Estimates, from a fitted model

compound | ML-estimated c-axis lattice constant [Å]
As4 Ca1 Ga3 Li1 (I4$_1$/a): 13.1
C2 Nb1 Rh1 (P4$_1$): 8.3
Bi3MnGaS7 (P63): 9.8
Tb4.95Gd0.05Mg4 (P63/mcm): 10.1
HfAu$_{1.5}$Al$_{0.5}$ (P$\bar{6}$2m): 5.9
H4 O9 P2 Rb4 Se1 (P$\bar{4}$): 6.7
Hg1 Na6 S4 (P6$_3$mc): 6.7
Cd1 O1 P1 Pr1 (P4/nmm): 15.0
Br2 O3 Pb2 Si1 (P4/mbm): 8.4
Al1 Ca1 Sn1 (I4$_1$md): 8.9
CePt$_{2.7}$Ge$_{1.3}$ (I4/mmm): 7.5
NaFe0.97Ni0.03P (P4/nmm): 7.1
Cr6 Ho1 Si6 (P6/mmm): 7.6
K1 Mn1 S2 (I$\bar{4}$m2): 11.6
I1 O4 Sb2 Y1 (P42$_1$2): 9.9
Cu1 La1 Pt4 (P6/mmm): 4.24